Properties predicted by machine learning for materials that may not exist (not calculations).

Task: estimate the ML-r²SCAN result for Al2 Au1 Cr1 [Pm].
Answer: formation energy per atom -0.3 eV atom⁻¹

Q: What does ML-r²SCAN give for (HfO2)0.974(B2O3)0.026 glass (remark: a learned potential made the glass)?
A: The low-frequency dielectric constant is 19.

Q: What does ML-r²SCAN give for Al2 Ir1 Ti8 [P1]?
A: The formation energy per atom is -0.4 eV atom⁻¹.

Q: What does ML-r²SCAN give for Ba3 Hf1 Se5 [Pnma]?
A: The hole mass is 1.1 mₑ.

Task: estimate the ML-RPBE result for the (11-20) surface plane of Al9 Ge4 Mn3 Ni2 [P3m1].
Answer: RPBE-calculated hydrogen adsorption energy ΔE_H* -0.3 eV

Task: estimate the ML-r2SCAN+rVV10 with HSE06 band edges result for I-42d CdGeAs2(101) on I41/amd NbBO4(110).
Answer: valence-band offset (CdGeAs2 minus NbBO4) 3.7 eV

Q: What does ML-r²SCAN give for Ag2 Se2 Sr1 [I-4m2]?
A: The G-modulus is 16 GPa.

Q: What does ML-r²SCAN give for the neutral V_N defect in Fe1 Gd2 N2 [P63mc] (in the nitrogen-rich limit)?
A: The formation enthalpy is 3.6 eV.

Q: What does ML-r²SCAN give for the neutral V_O defect in O6 Pt2 Si1 [C2/c] (in the oxygen-rich limit)?
A: The formation enthalpy is 2.5 eV.

Q: What does ML-r2SCAN+rVV10 with HSE06 band edges give for cubic KCl(100) on a tetragonal CuGaSe2(101) substrate?
A: The valence-band offset (KCl minus CuGaSe2) is -2.5 eV.

Task: estimate the ML-r2SCAN+rVV10 result for Ba2GaAlS5 [P21/c].
Answer: conduction-band effective mass 0.8 mₑ

Task: estimate the ML-HSE06 + spin-orbit coupling result for GaAs/GaP on GaAs(001) (remark: this method failed a lab check).
Answer: valence-band offset (GaAs minus GaP) 0.3 eV